Surrogate-model predictions for possibly hypothetical materials (not simulated directly):

[ML-r²SCAN] GaTa2B in P6_3/mmc: ε″ (interband, 1 eV) = 26.0
[ML-r²SCAN] Rh3Al2Sn in P4/mmm: ε″ (interband, 1 eV) = 25.0